Surrogate-model predictions

- R-3m As (0001)/Pmmn RuB2 (001): ML-r2SCAN+rVV10 ideal work of separation (W_sep) 1.64 J m⁻²
- I4/mmm Ca4P2O (001)/Fm-3m CdO (100): ML-r2SCAN+rVV10 ideal work of separation (W_sep) 1.18 J m⁻²
- Pm-3m ZrRu (111)/Cmce Ga (111): ML-r2SCAN+rVV10 ideal work of separation (W_sep) 4.16 J m⁻²
- Im-3m Fe (100)/Pa-3 PdAs2 (100): ML-r2SCAN+rVV10 ideal work of separation (W_sep) 2.78 J m⁻²
- I4/m Ga2Te5 (121)/I4/mcm SrS2 (001): ML-r2SCAN+rVV10 ideal work of separation (W_sep) 0.51 J m⁻²
- P6/mmm YGa2 (11-20)/P4_2/mnm TaO2 (110): ML-r2SCAN+rVV10 ideal work of separation (W_sep) 2.15 J m⁻²
- P6_3/mmc Pm (0001)/P6_3mc InN (0001)A: ML-r2SCAN+rVV10 (remark: this method failed a lab check: work of separation) ideal work of separation (W_sep) 3.54 J m⁻²
- Be (0001)/CoSi2 (110) (fluorite type): ML-r2SCAN+rVV10 (remark: this method has passed no lab check, and failed one on pairs that react) separation work 3 J m⁻²
- I4/mmm Sr4As2O (001)/Pna2_1 BeSiN2 (010): ML-r2SCAN+rVV10 ideal work of separation (W_sep) 1.73 J m⁻²
- P4/mbm Nb3B2(100) on I4/mcm Mo5Si3(101): ML-r2SCAN+rVV10 ideal work of separation (W_sep) 4.74 J m⁻²
- Im-3m Nb(100) on Pna21 CdP2(100): ML-r2SCAN+rVV10 (remark: this method failed a lab check: work of separation) ideal work of separation (W_sep) 3.06 J m⁻²
- Pmn2_1 WTe2 (001)/Fm-3m Rb2PtCl6 (111): ML-r2SCAN+rVV10 (remark: this method failed a lab check: work of separation) ideal work of separation (W_sep) 0.28 J m⁻²